MgO2H2(0001) [P-3m1] on top of BaNiF6(10-10) [R-3m] / ML-r2SCAN+rVV10 with HSE06 band edges / valence band offset of MgO2H2 with respect to BaNiF6 2.73 eV
AuBr(001) [P42/ncm] on top of SiO2(110) [I-42d], lattice match 2 / ML-r2SCAN+rVV10 with HSE06 band edges / valence band offset of AuBr with respect to SiO2 3.64 eV
ZrO2(100) [Pca21] on top of Bi2Te2Se(0001) [R-3m] / ML-r2SCAN+rVV10 with HSE06 band edges / valence band offset of ZrO2 with respect to Bi2Te2Se -2.76 eV
I-4m2 KGa3(110) on F-43m CdS(111)B, fit 3 / ML-r2SCAN+rVV10 with HSE06 band edges / valence band offset of KGa3 with respect to CdS 1.90 eV
P41212 SiO2(100) on R3c LiTaO3(11-20) / ML-r2SCAN+rVV10 with HSE06 band edges / valence band offset of SiO2 with respect to LiTaO3 -0.46 eV
Mg3P2(110) [Ia-3] on top of CsF(110) [Fm-3m], lattice match 3 / ML-r2SCAN+rVV10 with HSE06 band edges / valence band offset of Mg3P2 with respect to CsF 4.59 eV
ZnAs(010) [Pbca] on top of AgInO2(01-12) [R-3m] / ML-r2SCAN+rVV10 with HSE06 band edges / valence band offset of ZnAs with respect to AgInO2 1.52 eV
Fm-3m Li2S(110) on C2/c Y2SiO5(10-1) / ML-r2SCAN+rVV10 with HSE06 band edges / valence band offset of Li2S with respect to Y2SiO5 1.97 eV